Estimates for ideal, clean interfaces

Crystal & Functional & Remark & Work of separation [J/m²] \\
\hline
Al(001) bonded to Y-terminated aluminium diboride-structured YB$_{2}$(0001) & estimated r2SCAN+rVV10 & this method has passed no lab check, and failed one on pairs that react & 2.7 \\
hexagonal Pt$_{2}$Si$_{3}$(10-10) grown on fcc Au(100) & estimated r2SCAN+rVV10 & - & 2.4 \\
tetragonal MnIr(110) grown on orthorhombic Bi$_{2}$TeO$_{5}$(100) & estimated r2SCAN+rVV10 & this method failed a lab check: work of separation & 1.7 \\
hexagonal ZrB$_{2}$(10-11) grown on hexagonal Dy(0001) & estimated r2SCAN+rVV10 & - & 3.2 \\
cubic TaC(100) grown on rhombohedral SnSb$_{2}$Te$_{4}$(0001) & estimated r2SCAN+rVV10 & this method failed a lab check: work of separation & 0.7 \\
cubic TaIr$_{3}$(111) grown on hexagonal Mg(10-10) & estimated r2SCAN+rVV10 & - & 3.1 \\
monoclinic SrBi$_{2}$O$_{4}$(100) grown on orthorhombic Sr$_{2}$SnS$_{4}$(100) & estimated r2SCAN+rVV10 & - & 0.4 \\
NiAl(110) on W-ended WC(0001) (tungsten carbide structure) & estimated r2SCAN+rVV10 & this method has passed no lab check, and failed one on pairs that react & 4.4 \\
cubic TiRu(100) grown on cubic SrPd$_{2}$(100) & estimated r2SCAN+rVV10 & - & 3.5 \\
hexagonal LaZn$_{5}$(0001) grown on cubic LaNi$_{2}$(111) & estimated r2SCAN+rVV10 & - & 3.1 \\
cubic VN(100) grown on orthorhombic SiS$_{2}$(010) & estimated r2SCAN+rVV10 & this method failed a lab check: work of separation & 0.4 \\
Tl(0001) on SrO(110) (rock salt structure) & estimated r2SCAN+rVV10 & this method failed a lab check: a work of adhesion's change between two substrates & 0.9 \\
Fm-3m Al(100) on Pnnm PtGe2(101) & estimated r2SCAN+rVV10 & - & 2.3 \\
Pm-3m YbIn(110) on I4/mmm TaNi2(110) & estimated r2SCAN+rVV10 & - & 2.8 \\
cubic ScAl$_{3}$(110) grown on cubic RuAl(110) & estimated r2SCAN+rVV10 & - & 4.1 \\
P4/mmm PdHg(101) on Im-3m W(110) & estimated r2SCAN+rVV10 & - & 3.4 \\
I4/mcm RbN3(112) on Pa-3 PtAs2(110) & estimated r2SCAN+rVV10 & - & 0.6 \\
cubic AlAs(100) grown on cubic Rb$_{3}$AuO(100) & estimated r2SCAN+rVV10 & - & 1.2 \\
trigonal Ag$_{2}$F(10-10) grown on orthorhombic NbB(001) & estimated r2SCAN+rVV10 & - & 2.9 \\
tetragonal TiGa$_{3}$(001) grown on cubic GaP(110) & estimated r2SCAN+rVV10 & this method failed a lab check: work of separation & 1.8 \\
cubic AuZn(100) grown on tetragonal Ta$_{3}$B$_{2}$(100) & estimated r2SCAN+rVV10 & - & 3.8 \\
Nb(110) bonded to monazite-structured LaPO$_{4}$(001) & estimated r2SCAN+rVV10 & this method failed a lab check: a work of adhesion's change between two substrates & 1.2 \\
Pd(001) bonded to rhombohedral MoB2-structured MoB$_{2}$(01−12) & estimated r2SCAN+rVV10 & this method has passed no lab check, and failed one on pairs that react & 4.2 \\
orthorhombic Nb$_{2}$C(100) grown on cubic BaS(100) & estimated r2SCAN+rVV10 & this method failed a lab check: work of separation & 1.3 \\